At the ML-r2SCAN with hybrid band edges level, the a-Si0.6Be0.4O0.97N0.42–MoS2 monolayer interface (remark: a learned potential made the glass; this method failed a lab check) shows an electron barrier of 2.82 eV.

According to ML-r2SCAN+U, the W–Gd antisite pair in GdW2O6N (space group Pa-3, No. 205) (charge: 0) has an energy to exchange two nearby atoms of 4.94 eV.

At the ML-HSE06 + spin-orbit coupling level, the In0.375Ga0.625As0.0625Sb0.9375–In0.0625Al0.25Ga0.6875Sb heterointerface, strained to AlAs0.25Sb0.75 (001) (remark: this method failed a lab check) shows an electron barrier from the first layer into the second of 0.39 eV.

According to ML-r2SCAN, a NiSb2/AlAs (110) stack has an interface energy of 0.96 J/m².